Estimates for ideal, clean interfaces

When an orthorhombic SrN6(001)/trigonal MgI2(0001) junction is calculated with surrogate r2SCAN+rVV10, the W_sep is 0.14 J/m^2.